Machine-learning estimates (not simulated directly).

1. La3AlVPt7 (space group P63): ML-r2SCAN meta-GGA bulk modulus K 129 GPa
2. ordered Sr$_{0.5}$Ca$_{2.5}$Zn$_{2}$ (space group P4/mmm): ML-r2SCAN meta-GGA plasma frequency ω$_{p}$ 4.56 eV